Surrogate-model predictions

Compound, Symmetry, System, Method, Result
4H-SiC, -, Li in an interstitial position complexed with O in an interstitial position, ML-predicted HSE, E_b (> 0 is attractive) for E_F at the CBM 1.69 eV
hexagonal GeO2, -, Ta on the Ge site complexed with H in an interstitial position, ML-HSE, E_b (> 0 is attractive) for Ta_{Ge}^• + H_{i}′ ⇌ (Ta_{Ge}–H_{i})^× 1.85 eV
zinc-blende GaAs, F-43m, Si on the As site complexed with O in an interstitial position, surrogate HSE, E_b (> 0 is attractive) for Si_{As}′ + O_{i}^× ⇌ (Si_{As}–O_{i})′ 0.37 eV
wurtzite AlN, -, P on the N site complexed with a N vacancy defect, ML-estimated HSE, E_b (> 0 is attractive) for P_{N}^× + v_{N}^•• ⇌ (P_{N}–v_{N})^•• 0.45 eV
baddeleyite (ZrO2), -, Ge on the Zr site complexed with Mo on the Zr site, ML-HSE, E_b (> 0 is attractive) for Ge_{Zr}^× + Mo_{Zr}^•• ⇌ (Ge_{Zr}–Mo_{Zr})^•• 0.41 eV